* MnFeTe4 (C2/m), Mn migration by the vacancy mechanism, path: the easiest: ML-r2SCAN+rVV10 on a learned potential's paths activation energy for migration 1.10 eV
* Ba$_4$Zr$_3$TiO$_{12}$ (I4mm), Ba interstitial migration, ion charge: 2, path: the easiest: ML-HSE06 on a learned potential's paths activation energy for migration 0.15 eV
* ZnCuRh$_2$ (Cmcm), Zn vacancy hopping, path: the easiest: ML-r2SCAN on a learned potential's paths activation energy for migration 1.06 eV
* Hf (P6$_3$/mmc), Hf vacancy hopping, path: the easiest: ML-r2SCAN on a learned potential's paths activation energy for migration 0.79 eV
* Ag$_2$HgGeS$_4$ (I-42m), Ag interstitial migration, ion charge: 1, path: the easiest: ML-HSE06 on a learned potential's paths activation energy for migration 0.19 eV
* B2 YAg, Ag interstitial migration, path: the easiest: ML-r2SCAN on a learned potential's paths activation energy for migration 0.26 eV
* V$_{24}$Ga$_3$SnO$_{48}$ (Pbca), O interstitial migration, ion charge: -2, path: the easiest: ML-r2SCAN+U on a learned potential's paths activation energy for migration 0.74 eV
* Zn3BeS4 (I-42m), Zn migration by the interstitial mechanism, charge: 2, path: the easiest: ML-HSE06 on a learned potential's paths activation energy for migration 0.63 eV
* Na$_2$PbSe$_3$ (Pc), Na interstitial migration, ion charge: 1, path: the easiest: ML-r2SCAN+rVV10 on a learned potential's paths activation energy for migration 0.20 eV
* Ca$_4$Ru$_6$O$_{19}$ (I23), O interstitial migration, ion charge: -2, path: the easiest: ML-HSE06 on a learned potential's paths activation energy for migration 0.91 eV
* Sr3Al6Cu8 (P4/nmm), Cu migration by the vacancy mechanism, path: the easiest: ML-r2SCAN on a learned potential's paths activation energy for migration 0.96 eV
* LaErSc2O6 (Pmc21), O migration by the vacancy mechanism, charge: -2, path: the easiest: ML-HSE06 on a learned potential's paths activation energy for migration 0.42 eV